Surrogate-model predictions

Crystal & Theory & Work of separation [J/m^2] \\
\hline
I41/amd Mo2N(001) on P-6m2 NbN(10-10) & ML-r²SCAN+rVV10 & 4.12 \\
hexagonal Pt$_{2}$Si$_{3}$(10$\bar{1}$0)/B$_{27}$-TiB(101) stack & ML-r²SCAN+rVV10 & 4.17 \\